Read every value below as a machine-learned estimate of what the stated method would give, not as a calculation or measurement. Some random noise has been added.

System: the 1NN complex of substitutional Na on the Si site with the Be_Si substitutional defect in silicon; functional: estimated HSE06; binding energy (separated minus paired, all defects neutral): about 2.04 eV.
Modelling silicon with the Re-on-Si substitution sitting right next to a substitutional Mg atom with estimated HSE06, one finds that the pair binding energy (energy of the isolated neutral defects minus that of the neutral pair) is about 1.2 eV.
Checked the estimated HSE06 pair binding energy (neutral charge states, negative if unbound) for an extra Pt atom between lattice sites adjacent to the N interstitial in SiGe (F-43m) and got 2.5 eV.
Turning to a monovacancy with one Te and two In substituted in its first shell in Si (Fd-3m), the estimated HSE06 total binding energy (neutral cluster relative to all its separate neutral parts, positive if bound) amounts to 6.4 eV.
Next is a single Ag atom replacing Si next to the Pt_i defect in silicon, where estimated HSE06 puts the pairing energy (isolated neutral defects minus neutral pair, positive if bound) at 1.50 eV.
At the estimated HSE06 level, the incremental binding energy (separate cluster and interstitial minus the combined complex, all neutral) for the defect in Ge made by adding an interstitial Ag atom to a vacancy decorated with three C on adjacent substitutional sites is 4.3 eV.
When one vanadium atom in an interstitial position added to a monovacancy with one Zn substituted in its first shell in germanium is treated with estimated HSE06, the interstitial binding energy (relative to the existing neutral cluster and a distant neutral interstitial, positive if bound) is about 2.9 eV.
For one Al atom in an interstitial position and Ni substituting for Ge on neighbouring sites in germanium, estimated HSE06 gives the pair binding strength (energy by which the neutral pair lies below its separate neutral constituents) as 2.62 eV.
The neutral-state binding energy obtained with estimated HSE06 for one Mo atom in an interstitial position next to substitutional Ag in Si (Fd-3m) is 1.7 eV.
Within estimated HSE06, the trap binding energy (last interstitial only, all species neutral, positive if trapped) for Si containing an extra N atom between lattice sites attached to a vacancy decorated with four Al on adjacent substitutional sites comes to 5.3 eV.
Modelling a pair of adjacent defects in SiGe, ordered as zinc blende (the real alloy is random) comprising Al on the Si sublattice and substitutional N on the Ge site with estimated HSE06, one finds that the association energy (energy released on pairing, with all species neutral) is 1.8 eV.
Property: binding energy (energy released when two neutral defects form a neutral pair); system: N substituting for Ge as a nearest neighbour of Pd at an interstitial site in germanium; estimated HSE06 value: about 1.0 eV.
System: substitutional Nb in the first coordination shell of a single S atom replacing Ge in Ge (Fd-3m); functional: estimated HSE06; association energy (energy released on pairing, with all species neutral): 1.9 eV.
If estimated HSE06 is used for Si (Fd-3m) containing Sc at an interstitial site attached to a vacancy decorated with two Ge on adjacent substitutional sites, the resulting trap binding energy (last interstitial only, all species neutral, positive if trapped) is about 3.4 eV.
Q: What is the estimated HSE06 overall binding energy for the SeB2V complex in Ge (remark: all defects neutral)? A: 2.9 eV.
